Predictions of a model fitted to DFT for real and hypothetical materials (not first-principles results)

## Pd(111) contact to 1L MoTe2
ML-r2SCAN+rVV10 with HSE06 band edges results
remark: this method failed a lab check
electron barrier height: 0.87 eV